These calculated values have been blurred a little, so none is exact

tetragonal tin monoxide (space group P4/nmm), V_{O}-mediated N_{O} diffusion, singly positive | approximate hybrid DFT (HSE06) | Em in the (0 0 1) plane: 0.86 eV
zircon-type hafnium silicate (space group I41/amd), diffusion of interstitial silver, singly positive | approximate DFT (r2SCAN) | migration energy along [0 0 1]: 0.62 eV
LaAlO3 (space group R-3c), Co migration by the interstitial mechanism, rhombohedral, charge 0, unpaired electrons: 1 | approximate hybrid DFT (HSE06) | three-dimensional migration energy: 1.71 eV
wurtzite gallium nitride (space group P63mc), diffusion of interstitial germanium, net charge +4 | approximate hybrid DFT (HSE06) (remark: In r2SCAN a form with the displaced host atom further from the guest, or the host further rearranged, lies up to 0.5 eV below the lowest compact form) | Em in the (0 0 1) plane: 2.08 eV